Task: estimate the ML-r²SCAN result for Rh2NiLi [I4/mmm].
Answer: optical reflectivity R at 450 nm 69.5 %

Q: What does ML-r²SCAN give for Sc2PdSn3 [C2/c]?
A: The optical reflectivity R at 450 nm is 54.2 %.

Q: What does ML-r²SCAN give for TiPd2 [Immm]?
A: The optical reflectivity R at 450 nm is 55.2 %.

Task: estimate the ML-r2SCAN+rVV10 result for Cu2Sn3Te6 [Imma].
Answer: optical reflectivity R at 450 nm 47.4 %